Crystal	Symmetry	Functional	Refractive index n_c at 589 nm
Ba21Ca3Se8O48	P-1	ML-r2SCAN shifted to the HSE06 gap	1.9
orthorhombic CsKGa₂As₂O₇	Imm2, orthorhombic	ML-r2SCAN shifted to the HSE06 gap	1.7
trigonal Rb₂WF₆	P3̄m1, trigonal	ML-r2SCAN+U shifted to the HSE06 gap	1.6
monoclinic Cs₃TeSe₃H	P2₁, monoclinic	ML-r2SCAN+rVV10 shifted to the HSE06 gap	2.2
FeTiSnO6	P21/c	ML-r2SCAN+U shifted to the HSE06 gap	2.8
triclinic C₆H₇AuN₄	P1̄, triclinic	ML-r2SCAN+rVV10 shifted to the HSE06 gap	1.8
BaBiO2Br	R-3	ML-r2SCAN shifted to the HSE06 gap	2.0
orthorhombic Fr₂AuAsS₄	Pbcm, orthorhombic	ML-r2SCAN+rVV10 shifted to the HSE06 gap	2.3